Surrogate-model predictions

Within ML-predicted r2SCAN+rVV10, cubic ZnTe(100) with a hexagonal Ti₂AlC(0001) overlayer (remark: this method failed a lab check: work of separation) is found to have a work of separation of 2.47 J/m².

Within ML-predicted r2SCAN+rVV10, orthorhombic Sr₂Sn(100) with a 4H SiC(11-20) overlayer is found to have a work of separation of 1.41 J/m².

3C-Ag(100) with a rhombohedral B₁₃C₂(01-12) overlayer was studied in ML-predicted r2SCAN+rVV10, where its work of separation equals 2.26 J/m².

NaCl-type NaI(100) with a matlockite-type BaHBr(001) overlayer was studied in ML-predicted r2SCAN+rVV10, where its work of separation equals 0.47 J/m².

tetragonal ZrS(001) with an anti-ThCr2Si2-type Gd₂BiO₂(001) overlayer was studied in ML-predicted r2SCAN+rVV10, where its work of separation equals 1.66 J/m².

Within ML-predicted r2SCAN+rVV10, rhombohedral Al₄C₃(0001) with a layered hexagonal MgMoN₂(10-12) overlayer is found to have a work of separation of 1.28 J/m².

cubic K₂O(110) with a rock-salt ThGe(100) overlayer was studied in ML-predicted r2SCAN+rVV10 (remark: this method failed a lab check: work of separation), where its work of separation equals 1.51 J/m².

Within ML-predicted r2SCAN+rVV10, cubic SrTiO₃(100) with a hexagonal PdTe(10-10) overlayer (remark: this method failed a lab check: work of separation) is found to have a work of separation of 0.51 J/m².

Within ML-predicted r2SCAN+rVV10, orthorhombic ScAlO₃(001) with an orthorhombic HfSi₂(001) overlayer (remark: this method failed a lab check: work of separation) is found to have a work of separation of 1.34 J/m².

Within ML-predicted r2SCAN+rVV10, cubic CeO₂(110) with a body-centered cubic K(100) overlayer (remark: this method failed a lab check: work of separation) is found to have a work of separation of 0.82 J/m².

Within ML-predicted r2SCAN+rVV10, Pmn21 AgCd2GaS4(100) on Pnma BaCl2(100) is found to have a work of separation of 0.65 J/m².

orthorhombic FeSi₂(110) with a C49 HfGe₂(010) overlayer was studied in ML-predicted r2SCAN+rVV10 (remark: this method failed a lab check: work of separation), where its work of separation equals 2.76 J/m².

Within ML-predicted r2SCAN+rVV10, tetragonal AgYTe₂(100) with a bct In(001) overlayer (remark: this method failed a lab check: work of separation) is found to have a work of separation of 0.55 J/m².

Within ML-predicted r2SCAN+rVV10, K(110) on top of delafossite-structured PtCoO₂(01−12) (remark: this method has passed no lab check, and failed one on pairs that react) is found to have a work of separation of 1.22 J/m².

Within ML-predicted r2SCAN+rVV10, tetragonal AlInAs₂(001) [zincblende (100)] with a tetragonal BaNb₄O₆(001) overlayer (remark: this method failed a lab check: work of separation) is found to have a work of separation of 1.17 J/m².

Within ML-predicted r2SCAN+rVV10, hexagonal MoP(0001) with a tetragonal Ti₂N(111) overlayer is found to have a work of separation of 5.01 J/m².